Surrogate-model predictions:

| Formula | Symmetry | Case | Theory | Remark | Result |
|---|---|---|---|---|---|
| NaTaBr6 | R-3 | - | ML-r2SCAN+rVV10 | - | formation enthalpy -1.22 eV per atom |
| (11-20) trigonal BeGaAsS surface | P3m1 | - | ML-r2SCAN+rVV10 | - | ionization energy 5.56 eV |
| orthorhombic Lu2S2O9 | Cmce | - | ML-r2SCANh | - | static k value 7.7 |
| orthorhombic Sr2SnS3F2 | Pnma | - | ML-r2SCAN | - | conduction-band effective mass 0.83 m_e |
| Ca3In2Si4 | C2/m | - | ML-r2SCAN | - | K_0 54 GPa |
| triclinic SrAgH3F3 | P-1 | Sr-on-F antisite (Sr(F)), defect formation energy minimized over growth conditions | ML-r2SCAN with HSE06 band edges | further charges may be stable | defect formation energy with E_F halfway between the VBM and CBM 4.40 eV |
| FeCo2Al on AlN(000-1) | - | - | ML-r2SCAN | - | interfacial energy per unit area (γ_int) 3.26 J/m2 |
| Pb(001) deposited on N-terminated Ta2N(0001) | - | - | ML-r2SCAN+rVV10 | this method failed a lab check | interfacial work of separation 0.78 J/m2 |
| Mo2GaC(0001) contact on GaP(100), fit 2 | - | - | ML-r2SCAN+rVV10 with HSE06 band edges | this method failed a lab check | Schottky barrier height for electrons 1.46 eV |
| trigonal Ca2Be20Hg3Se25 | P-31m | - | ML-DD-r2SCANH with spin-orbit coupling | - | estimated energy gap 2.42 eV |
| Ag(110)/single-layer GeSe contact | - | - | ML-r2SCAN+rVV10 | - | ideal work of separation (unrelaxed) 0.97 J/m2 |
| hexagonal ZrZn3Co4Pd8O24 | P63mc | - | ML-HSE06 | - | estimated energy gap 1.50 eV |
| WIr/Ge(110) stack | - | - | ML-r2SCAN with HSE06 band edges | this method failed a lab check | Schottky barrier height for electrons 0.55 eV |
| amorphous P35Sb8Se57 | - | - | ML-r2SCAN+rVV10 | a learned potential made the glass | E_form -0.03 eV per atom |
| (100) tetragonal K2MoGaN2 surface | P4mm | - | ML-r2SCAN | - | WF 2.16 eV |
| tetragonal La2CeNiSb5 | P-4 | - | ML-r2SCAN+rVV10 | - | free-carrier plasma frequency 3.04 eV |
| tetragonal Co4Pd4Pb | I4/m | - | ML-r2SCAN | - | free-carrier plasma frequency 4.51 eV |
| monolayer WSSe (Se side down) on TaN(100) | - | - | ML-r2SCAN+rVV10 | - | ideal work of separation (unrelaxed) 1.01 J/m2 |
| amorphous SiO2/HfO2 gate stack with 50% Be–50% Po oxide dipole layer | - | - | ML-r2SCAN | a learned potential made the glass; this method failed a lab check; the HfO2 is largely crystalline | gate threshold voltage shift -0.630 V |
| Hf2Ga5Ni2Al | P-42m | - | ML-r2SCAN, quasi-harmonic to first order | - | mean linear thermal expansion coefficient at 300 K from r2SCAN 11.4 ppm/K |
| orthorhombic AlF | Pnma | - | ML-r2SCAN+rVV10 | - | free-carrier plasma frequency 2.14 eV |
| triclinic Y36W5SeO72 | P-1 | - | ML-HSE06 | - | estimated energy gap 4.21 eV |
| tetragonal CuAlAt4 | I-4 | - | ML-r2SCAN+rVV10 | - | conduction-band effective mass 0.212 m_e |
| trigonal NaZnNiAg2SnTe7 | P3m1 | - | ML-r2SCAN+rVV10 | - | estimated energy gap 0.00 eV |
| Pmmn Cu3Sn(001) on Fm-3m Mg2Ge(111) | - | - | ML-r2SCAN+rVV10 with HSE06 band edges | this method failed a lab check | Schottky barrier height for electrons 0.18 eV |
| amorphous As21Ge11Se51S17 | - | - | ML-r2SCAN+rVV10 | a learned potential made the glass | E_form -0.09 eV per atom |
| Tc impurity in Cu at T = 800 K | - | - | ML-r2SCAN | - | segregation free energy at grain boundaries (ΔF_seg) -0.29 eV |
| interface of SrHfO3 with KNbO3 on SrZrO3(001) | - | - | an ML model of a dielectric-dependent hybrid with spin–orbit coupling | this method failed a lab check | E_v(first layer) - E_v(second layer) -0.73 eV |
| amorphous 58.6In2O3–27.6SnO2–6.9Al2O3–6.9Ga2O3 (mol%) | - | - | ML-r2SCAN+rVV10 | a learned potential made the glass | mass density (ρ) 6.50 g/cm³ |
| (10-10) hexagonal TlAsO3 surface | P63/mmc | - | ML-r2SCAN | - | specific surface energy 0.21 J/m2 |
| amorphous Si0.89Sc0.11O1.206N0.493 | - | - | ML-r2SCAN | a learned potential made the glass | E_form -2.36 eV per atom |
| V/H-terminated diamond(111) stack | - | - | ML-r2SCAN with HSE06 band edges | this method failed a lab check | Schottky barrier height for electrons 4.67 eV |